Compound & Symmetry & System & Theory & Remark & Result \\
\hline
MgZn2CdTe4 & I-4 & - & ML-HSE06 hybrid DFT & - & estimated band gap in the presence of spin-orbit coupling 2.0 eV \\
YBiAl2O6 & Imm2 & T = 300 K & ML-r2SCAN meta-GGA & - & lattice thermal conductivity of a polycrystal with 100 nm grains 3.4 W/(m·K) \\
La3Bi36P2OsSe18S18 & P3m1 & - & ML-r2SCAN+rVV10 & - & energy gain of the FM state over the most stable alternative spin configuration -1 meV per magnetic atom \\
Ti4Nb3BiO14 & P2/c & - & ML-r2SCAN+U shifted to the HSE06 gap & - & long-wavelength birefringence 0.25 \\
Hf2Se3S & Cm & Se vacancy, at the allowed chemical potentials that minimize its formation energy & ML-r2SCAN+rVV10 with HSE06 band edges & further charges may be stable & formation energy E_f of the defect with charge 0 for a Fermi level at the top of the valence band 2.1 eV \\
Nb5W4Pt & P4/mmm & - & ML-r2SCAN meta-GGA & - & Debye temperature θD 299 K \\
Cs2CrF6 & Cmcm & - & ML-r2SCAN+U and HSE06 & - & ΣI_IR 2248 km/mol \\
YZrPd2 & P4/mmm & - & ML-r2SCAN meta-GGA & - & perceptual lightness L* 75 \\
Cs4NaLi3Pd4Cl16 & C2/c & - & ML-r2SCAN+rVV10 shifted to the HSE06 gap & - & Abbe value 20 \\
InGa3(BO3)4 & R32 & - & ML-r2SCAN+rVV10 shifted to the HSE06 gap & - & 589 nm birefringence 0.08 \\
Ce2Cd2CuAg5S8 & Pm & - & ML-HSE06 hybrid DFT & - & reflectivity below the band gap 0.19 \\
RbY4Bi4S10 & P4/nmm & - & ML-r2SCAN meta-GGA & - & R at λ = 450 nm 29 % \\
BeHf2O5 & Cmcm & - & ML-r2SCAN + SOC & - & CB spin-splitting coefficient α 0.000 eV Å \\
Ag6IrOF8 & P-1 & - & ML-r2SCAN + SOC & - & valence-band spin-splitting coefficient α 0.000 eV Å \\
Hf–Al–Zr–O glass (26.4 at.% Hf, 5.5 at.% Al, 2.4 at.% Zr and 65.8 at.% O) & - & - & ML-r2SCAN+rVV10 & a learned potential made the glass & cation coordination number (mean) 6.2 \\
Sr5Pd2O9 & P321 & - & ML-r2SCAN meta-GGA & - & F_vib(1000 K) -267 meV/atom \\
Sr4Ta2O9 & P21/c & - & ML-r2SCAN meta-GGA & - & ΣI_IR 14546 km/mol \\
Sr2NiZn2 & C2/m & - & ML-r2SCAN meta-GGA & - & E 37 GPa \\
Ge10H6N2O4 & P-1 & N vacancy & ML-r2SCAN+rVV10 with HSE06 band edges & further charges may be stable & donor ionization energy (+/0) 1.4 eV \\
C12H18N4O2 & C2/c & - & ML-r2SCAN+rVV10 & - & P-wave velocity VP 4.2 km s⁻¹ \\
LiTiO(AsO4) & Pnma & - & ML-r2SCAN shifted to the HSE06 gap & - & Abbe value 34 \\
La2Ni2Se7 & I-4 & - & ML-r2SCAN+U & - & ΔE to next CB (same spin) 0.1 eV \\
pyrochlore Dy2Ru2O7 & - & T = 300 K & ML-r2SCAN meta-GGA & - & lattice contribution to the thermal conductivity 5 W/(m·K) \\
CsSrAsTe3 & P1 & - & ML-r2SCAN+rVV10 & - & cV(298 K) 0.22 J g⁻¹ K⁻¹ \\
Pd2InGa & P21 & - & ML-r2SCAN meta-GGA & - & dielectric loss factor ε″ at 633 nm wavelength 24 \\
Sc4ZnGa3 & P4/mmm & - & ML-r2SCAN meta-GGA & - & reflectivity at the dip 52 % \\
Sn(100) bonded to AlPO4(10−12) (berlinite type) & - & - & ML-r2SCAN+rVV10 & this method failed a lab check & work of adhesion (capped at twice the metal surface energy) 0.28 J m-2 \\
Ca3ZrNb9Ga3Si2Ag & Pmmm & - & ML-r2SCAN meta-GGA & - & absorption cross section per unit volume of a small sphere in water from 700 to 1350 nm 5.0 μm²/μm³ \\
MnNi2Mg2 & Immm & - & ML-r2SCAN meta-GGA & - & Debye-averaged speed of sound 3.3 km s⁻¹ \\
Ag2ZnCdF6 & P21/c & - & ML-r2SCAN+U shifted to the HSE06 gap & - & photon energy hν at the 10 per micron onset of direct absorption 6.1 eV \\
HgInSeBr & P3m1 & - & ML-r2SCAN+rVV10 & - & splitting of the top two valence bands 0.81 eV \\
Th2Mo2Pt & P4/mbm & - & ML-r2SCAN meta-GGA & - & product of resistivity and electron mean free path along the least favourable axis 20 ×10⁻¹⁶ Ω m² \\